Every entry in this file is a machine-learned estimate of what the listed functional would return, not a calculated or measured result. Some random noise has been added.

Method: surrogate HSE06; property: neutral-state binding energy; structure: the first-neighbour pair formed by a single W atom replacing Ge and the Sb_O substitutional defect in GeO2 (P42/mnm); value: -0.2 eV.
The value we adopt for the surrogate HSE06 defect-pair binding energy of a single Zr interstitial with a single Au interstitial as its nearest neighbour in 3C-SiC (remark: all defects neutral) is 3.2 eV.
For reference, the surrogate HSE06 binding energy (neutral pair relative to its separate neutral parts, positive if bound) for Cu at an interstitial site directly beside a single Sc interstitial in silicon is about 1.0 eV.
Modelling an interface between TaB2 and Si(111) containing a single Cr interstitial (remark: an idealized interface) with surrogate r2SCAN, one finds that the dopant segregation energy is -2.0 eV.
The surrogate HSE06 data give the binding energy (neutral pair relative to its separate neutral parts, positive if bound) for the P-on-Ga substitution in the first coordination shell of Mo substituting for In in InGaAs2 (P-4m2) as 0.7 eV.
Entry for the Ta(110)/δ-MoN-type MoN(10-10) junction incorporating C at a coverage of 0.44 ML (remark: not checked against measurements): surrogate r2SCAN relaxed separation work (lower of the values for leaving the impurity on the film or on the substrate) = 2.30 J/m².
We report the surrogate HSE06 stepwise interstitial binding energy for an interstitial N atom added to the dopant-decorated vacancy Se2V in Si (remark: all defects neutral) as 2.8 eV.
The impurity-modified work of separation that surrogate r2SCAN assigns to the interface between Pd(001) and ζ-Fe2N-type W2C(111) containing a sheet density of 5.1e14 H atoms per cm² (remark: not checked against measurements) is about 3.01 J/m².
The entry for one B atom in an interstitial position immediately neighbouring Hf substituting for Ge in SiGe, ordered as zinc blende (the real alloy is random) records the surrogate HSE06 pairing energy (isolated neutral defects minus neutral pair, positive if bound) as 3.6 eV.
Q: What is the surrogate HSE06 overall cluster binding energy (all species neutral, positive when more stable than the fully separated parts) for the dopant-decorated vacancy Mg3CV in Si? A: 4.6 eV.
For one Te atom in place of a host Ge atom sitting between the RhSi film and the Ge(001) surface (remark: an idealized interface), the segregation energy at the surrogate r2SCAN level of theory is -2.0 eV.
For the pair stabilization energy (energy saved by combining two neutral defects into a neutral complex) of the 1NN complex of Al at a site normally held by Ge with interstitial S in Ge, surrogate HSE06 yields about 0.66 eV.
The value we adopt for the surrogate r2SCAN relaxed work of separation (impurity left on the energetically preferred surface) of Zn(0001) bonded to W-ended WC(0001) (tungsten carbide structure) with Ti at a coverage of 0.78 ML in between (remark: not checked against measurements) is 2.4 J/m².
Our surrogate r2SCAN+rVV10 estimate of the relaxed separation work (lower of the values for leaving the impurity on the film or on the substrate) for a layer of W(110) on a substrate of S-ended Ti2SC(0001) (211 MAX structure) with Cr at an areal density of 4.5 nm^-2 sandwiched between them (remark: this method has passed no lab check, and failed one on pairs that react) is 3.0 J/m2.
In the surrogate HSE06 description of substitutional Cl on the S site and substitutional Se on the S site on neighbouring sites in bulk 2H-WS2 (remark: all defects neutral), the binding energy is 0.19 eV.
